compound  space group  case  theory  surface energy per unit area [J m⁻²]
CsTcO$_{2}$F$_{4}$ (120)  #8  -  ML-r2SCAN+rVV10  0.2
CaCo$_{14}$CuSi$_{9}$Rh$_{35}$ (201)  #55  -  ML-DFT-r2SCAN  2.1
AcNiC$_{2}$ (001)  #26  -  ML-DFT-PBEsol  1.2
α-Fe$_{2}$O(PO$_{4}$)  -  (100) slab  ML-r2SCAN+U  0.9